Estimates for ideal, clean interfaces

| compound | theory | remark | work of separation [J/m²] |
|---|---|---|---|
| Ti2O3(01-12) [R-3c] grown on SiO2(001) [P4_32_12] | surrogate r2SCAN+rVV10 | this method failed a lab check: work of separation | 2.62 |
| P4/mcc TaTe4(110) on I-4 BAsO4(100) | surrogate r2SCAN+rVV10 | this method failed a lab check: work of separation | 0.25 |
| SrSn(010) [Cmcm] grown on ZnCN2(110) [I-42d] | surrogate r2SCAN+rVV10 | this method failed a lab check: work of separation | 0.83 |
| Mo(111) [Im-3m] grown on V2B3(111) [Cmcm] | surrogate r2SCAN+rVV10 | - | 4.27 |
| Ni(111) on Al-ended Ta2AlC(0001) | surrogate r2SCAN+rVV10 | this method has passed no lab check, and failed one on pairs that react | 4.49 |
| Pb(100) [Fm-3m] grown on TaN(10-11) [P-62m] | surrogate r2SCAN+rVV10 | - | 1.44 |
| Mo5Si3(100) [I4/mcm] grown on GeTe(100) [Fm-3m] | surrogate r2SCAN+rVV10 | this method failed a lab check: work of separation | 2.71 |
| TiSi2(021) [Cmcm] grown on Nb3B4(001) [Immm] | surrogate r2SCAN+rVV10 | - | 3.93 |
| Fm-3m Ir(111) on P21 Te2O5(001) | surrogate r2SCAN+rVV10 | this method failed a lab check: work of separation | 1.39 |
| FeRh(110) [Pm-3m] grown on SrS(100) [Fm-3m] | surrogate r2SCAN+rVV10 | this method failed a lab check: work of separation | 1.4 |
| I4/mmm Ba4Sb2O(001) on I41/a SrMoO4(001) | surrogate r2SCAN+rVV10 | - | 0.68 |
| Rh(111) [Fm-3m] grown on Rb2O(110) [Fm-3m] | surrogate r2SCAN+rVV10 | this method failed a lab check: work of separation | 1.11 |
| CuInSe2(101) [I-42d] grown on ScNiSb(110) [F-43m] | surrogate r2SCAN+rVV10 | - | 1.3 |
| PrB6(111) [Pm-3m] grown on K2Pt(110) [Fm-3m] | surrogate r2SCAN+rVV10 | this method failed a lab check: work of separation | 1.04 |
| MgB7(001) [Imma] grown on TiS2(0001) [P-3m1] | surrogate r2SCAN+rVV10 | - | 1.05 |
| Zr(10-11) [P6_3/mmc] grown on PdHg(101) [P4/mmm] | surrogate r2SCAN+rVV10 | - | 3.15 |
| Tc(10-10) [P6_3/mmc] grown on GaPO4(10-10) [P3_121] | surrogate r2SCAN+rVV10 | this method failed a lab check: work of separation | 1.4 |
| Fm-3m YB12(111) on Fdd2 PtF4(010) | surrogate r2SCAN+rVV10 | this method failed a lab check: work of separation | 4.29 |
| P63/mmc Er(0001) on Pnma Ca2Sn(001) | surrogate r2SCAN+rVV10 | this method failed a lab check: work of separation | 1.47 |
| KAuO2(010) [Pmmm] grown on CuRhO2(01-12) [R-3m] | surrogate r2SCAN+rVV10 | - | 0.44 |
| Pm-3m CoGa(110) on Pnma SrHfO3(001) | surrogate r2SCAN+rVV10 | this method failed a lab check: work of separation | 1.32 |
| P-3m1 Ta2C(0001) on I4/mcm CuAl2(110) | surrogate r2SCAN+rVV10 | - | 4.06 |
| V2O5(001) [P2_1/m] grown on CaO2H2(0001) [P-3m1] | surrogate r2SCAN+rVV10 | - | 0.35 |
| TiSi2(001) [Cmcm] grown on Y2BiO2(001) [I4/mmm] | surrogate r2SCAN+rVV10 | - | 2.15 |
| AuSn(10-11) [P6_3/mmc] grown on RuAl(100) [Pm-3m] | surrogate r2SCAN+rVV10 | - | 3.88 |
| Au(111) [Fm-3m] grown on BaAg2(011) [Imma] | surrogate r2SCAN+rVV10 | - | 1.77 |
| BaSnO3(110) [Pm-3m] grown on PbTiO3(110) [Pm-3m] | surrogate r2SCAN+rVV10 | - | 3.04 |
| Nb3Ge(100) [Pm-3n] grown on Ca4P2O(001) [I4/mmm] | surrogate r2SCAN+rVV10 | this method failed a lab check: work of separation | 1.75 |
| InVO4(011) [Cmcm] grown on SrBiO3(011) [P2_1/c] | surrogate r2SCAN+rVV10 | - | 1.07 |
| SrPd5(11-21) [P6/mmm] grown on Ti2GaC(0001) [P6_3/mmc] | surrogate r2SCAN+rVV10 | - | 4.35 |
| Pnma Ca2Si(100) on P213 RuSi(100) | surrogate r2SCAN+rVV10 | - | 2.24 |
| Ti5Si4(001) [P4_12_12] grown on W(100) [Im-3m] | surrogate r2SCAN+rVV10 | - | 5.39 |